# Neural-network predictions for possibly hypothetical materials (not first-principles results)

WSi2 (110)/MoSe2 monolayer junction by ML-r2SCAN+rVV10 -> unrelaxed work of separation 0.84 J/m²
Nb2Sc2GaSb (space group I-42d) by ML-DFT-r2SCAN (remark: without LO-TO splitting) -> highest zone-center phonon 268 cm-1
BiO3Sb (111) (space group C2/c), from the bulk band edges by ML-DFT-r2SCAN -> ionization potential 5.31 eV
Pm-3m TbMg(100) on R-3m Ba3P2O8(0001) by ML-r2SCAN+rVV10 with HSE06 band edges (remark: this method failed a lab check; 4f levels left out) -> electron barrier 1.45 eV
Mo3Ni8O24WZn4 (space group P2_1) by ML-DFT-r2SCAN -> formation energy -1.65 eV/atom
Ba2Mn(AsO4)2 (space group P21/c), neutral Mn vacancy, Mn-rich by ML-r2SCAN+U -> formation energy 5.16 eV
Ca2O6STe (001) (space group P2_1/c), from the bulk band edges by ML-DFT-HSE06 -> ionization potential 6.24 eV
Co9Si10Sn6 (space group Imm2), neutral vacant Co site (Va_{Co}), Co-rich chemical potentials by ML-DFT-r2SCAN -> formation energy 0.86 eV
Ba2FeLaO6 (space group I4mm) by ML-DFT-r2SCAN -> electronic permittivity by r2SCAN 6.29
C14H10BrVN2O3Ho (space group P-1) by ML-DFT-HSE06 (remark: 4f levels left out) -> estimated band gap 2.94 eV
InGaP (50% In)–MgSSe (31.25% Se) heterointerface grown on GaAs(001) by ML-HSE06 with spin–orbit coupling (remark: this method failed a lab check) -> electron barrier from the first layer into the second 0.37 eV
Co2O11Ti4 (101) (space group P-1) by ML-RPBE -> adsorption energy of OH by RPBE 1.46 eV
amorphous Li69Ba31 oxide by ML-r2SCAN with HSE06's shift (remark: a learned potential made the glass; this method failed a lab check) -> estimated Tauc gap 4.05 eV
VRh3Pt2 (space group Cmmm) by ML-DFT-r2SCAN -> bulk modulus 274 GPa
Ca (111)–rock salt-structured MgO (110) interface by ML-r2SCAN+rVV10 with HSE06 band edges -> electron barrier 2.09 eV
cubic GaN (110)/trigonal HfS2 (0001) heterojunction by ML-r2SCAN+rVV10 with HSE06 band edges -> valence offset (film less substrate) 0.45 eV